BiGeNbO6 (space group P1)
functional: ML-DFT (r2SCAN)
shear modulus: 57 GPa

Ga0.4375Al0.5625Sb/In0.9375Al0.0625As0.4375Sb0.5625 (substrate: Zn0.75Cd0.25Te(001))
functional: ML-HSE06+SOC
remark: this method failed a lab check
electron barrier from the first layer into the second: -0.96 eV